# Approximate values from a learned model for known or invented materials (not first-principles results)

Rh(111) bonded to Zr-terminated orthorhombic perovskite-type CaZrO3(010) was studied in ML-r²SCAN+rVV10 with HSE06 band edges, where its electron barrier equals 2.71 eV. Within ML-r²SCAN+rVV10 with HSE06 band edges, Pd(111) bonded to orthorhombic perovskite-type SrHfO3(001) is found to have an electron barrier of 2.73 eV. Within ML-r²SCAN+rVV10 with HSE06 band edges, Ga(010) bonded to rutile-type MgF2(100) is found to have an electron barrier of 2.91 eV. Within ML-r²SCAN+rVV10 with HSE06 band edges, Rh(001) bonded to calcite-type MgCO3(10−14) is found to have an electron barrier of 2.97 eV. W(110) bonded to A-type sesquioxide-type La2O3(0001) was studied in ML-r²SCAN+rVV10 with HSE06 band edges, where its electron barrier equals 1.45 eV. Within ML-r²SCAN+rVV10 with HSE06 band edges, Mg(0001) bonded to zircon-type ScPO4(100) is found to have an electron barrier of 1.31 eV. Within ML-r²SCAN+rVV10 with HSE06 band edges, Pt3Sn(111) bonded to scheelite-type PbWO4(001) is found to have an electron barrier of 1.82 eV. Cr(110) on HfGeO4(112) (scheelite structure) was studied in ML-r²SCAN+rVV10 with HSE06 band edges, where its electron barrier equals 2.24 eV. Pt(001) bonded to β-YF3-type YF3(001) was studied in ML-r²SCAN+rVV10 with HSE06 band edges, where its electron barrier equals 5.38 eV. Within ML-r²SCAN+rVV10 with HSE06 band edges, Ir(001) bonded to thortveitite-type Y2Si2O7(111) is found to have an electron barrier of 2.97 eV. Mo(110) bonded to ilmenite-type MgTiO3(10−14) was studied in ML-r²SCAN+rVV10 with HSE06 band edges, where its electron barrier equals 0.91 eV. CuAu(101) bonded to rutile-type SnO2(100) was studied in ML-r²SCAN+rVV10 with HSE06 band edges, where its electron barrier equals -0.32 eV. Within ML-r²SCAN+rVV10 with HSE06 band edges, Sb(0001) bonded to rock salt-type KCl(110) is found to have an electron barrier of 3.51 eV. RuAl(110) on Al2O3(100) (β-gallia structure) was studied in ML-r²SCAN+rVV10 with HSE06 band edges, where its electron barrier equals 2.72 eV. NiAl(110) bonded to SiO2(001) (α-cristobalite type) was studied in ML-r²SCAN+rVV10 with HSE06 band edges, where its electron barrier equals 3.21 eV. CoAl(110) on SnO(001) (litharge structure) was studied in ML-r²SCAN+rVV10 with HSE06 band edges, where its electron barrier equals -0.23 eV. CuAu(101) on YTaO4(010) (M′-fergusonite structure) was studied in ML-r²SCAN+rVV10 with HSE06 band edges, where its electron barrier equals 1.46 eV. Within ML-r²SCAN+rVV10 with HSE06 band edges, Pt(111) bonded to rhombohedral oxyfluoride-type YOF(0001) is found to have an electron barrier of 4.34 eV. Sb(0001) bonded to ZrO2(101) (tetragonal zirconia type) was studied in ML-r²SCAN+rVV10 with HSE06 band edges, where its electron barrier equals 1.91 eV. Ag(111) bonded to Ga2O3(010) (β-gallia type) was studied in ML-r²SCAN+rVV10 with HSE06 band edges, where its electron barrier equals 1.49 eV. Within ML-r²SCAN+rVV10 with HSE06 band edges, Pt3Sn(111) bonded to B-type pentoxide-type Nb2O5(111) is found to have an electron barrier of 0.87 eV. Li(110) bonded to delafossite-type CuAlO2(01−12) was studied in ML-r²SCAN+rVV10 with HSE06 band edges, where its electron barrier equals 1.13 eV. Au(111) on CaTiO3(001) (orthorhombic perovskite structure) was studied in ML-r²SCAN+rVV10 with HSE06 band edges, where its electron barrier equals 0.91 eV. Within ML-r²SCAN+rVV10 with HSE06 band edges, Be(0001) bonded to C(111) (diamond type) is found to have an electron barrier of 4.32 eV.